Output of a DFT surrogate for possibly hypothetical materials.

Compound	Space group	Case	Functional	Remark	Result
ZrTi2InB	P4/mmm	-	ML-DFT-r2SCAN	-	elastic shear modulus 90 GPa
VScMnF6	No. 149	-	ML-r2SCAN+U and HSE06	-	static relative permittivity 6.9
Ta2TbGe4 (101) surface	No. 139	-	ML-DFT-r2SCAN	-	workfunction 4.50 eV
Si0.125Ge0.875/Ge on Si0.375Ge0.625(001)	-	-	ML-HSE06 with spin–orbit coupling	this method failed a lab check	band offset VBM(Si0.125Ge0.875) − VBM(Ge) -0.13 eV
amorphous Zr36Mg33Ti31 oxide	-	-	ML-r2SCAN+rVV10	a learned potential made the glass	ρ 4.35 g/cm^3
Bi(0001)/CaF2(111) (fluorite structure)	-	-	ML-r2SCAN+rVV10 with HSE06 band edges	-	n-SBH 3.98 eV
AlNbN2	R-3m	(10-14) surface	ML-DFT-r2SCAN	-	E_ads(H) from r2SCAN -0.38 eV
PtSi2O6	C2	-	ML-r2SCANh	without LO-TO splitting	highest-frequency Γ mode without LO–TO splitting 1091 cm⁻¹
two-layer MnSb2Te4 slab	-	-	ML-r2SCAN+rVV10	this method failed a lab check	ideal work of separation 0.314 J/m²
LiNbS2	P63/mmc	(10-14) surface, from the bulk band edges	ML-DFT-HSE06	-	IP 4.24 eV
GaSc3O6	No. 148	vanadium incorporated on the Ga sublattice	ML-DFT-HSE06	further charges may be stable	acceptor ionization energy (0/−1) 4.49 eV
CrZr2B	No. 26	-	ML-DFT-r2SCAN	-	plasma frequency 2.01 eV